Learned estimates of DFT results for possibly hypothetical materials (not first-principles results)

* BaSnGeO₅ (C2/c): ML-DFT (r2SCAN) (remark: without LO-TO splitting) maximum zone-center phonon frequency (no LO-TO splitting) 828 1/cm
* Ni₁₅O₂₈ (I4mm): ML-r2SCAN+U (remark: without LO-TO splitting) maximum zone-center phonon frequency (no LO-TO splitting) 799 1/cm
* Ca2InTaS6 (I4/m): ML-DFT (r2SCAN) (remark: without LO-TO splitting) maximum zone-center phonon frequency (no LO-TO splitting) 397 1/cm
* Cu₃VO₄ (Cm): ML-r2SCAN+U (remark: without LO-TO splitting) maximum zone-center phonon frequency (no LO-TO splitting) 801 1/cm
* Lu₂CuGa₄O₁₀ (P2₁/c): ML-DFT (r2SCAN) (remark: without LO-TO splitting) maximum zone-center phonon frequency (no LO-TO splitting) 759 1/cm
* Bi₄MoO₉ (I4/m): ML-r2SCAN+U (remark: without LO-TO splitting) maximum zone-center phonon frequency (no LO-TO splitting) 835 1/cm
* La₂CuFeO₆ (Cc): ML-r2SCAN+U (remark: without LO-TO splitting) maximum zone-center phonon frequency (no LO-TO splitting) 617 1/cm
* La₉Mg₇Zn₁₁PdAu₃ (P3̄m1): ML-DFT (r2SCAN) (remark: without LO-TO splitting) maximum zone-center phonon frequency (no LO-TO splitting) 235 1/cm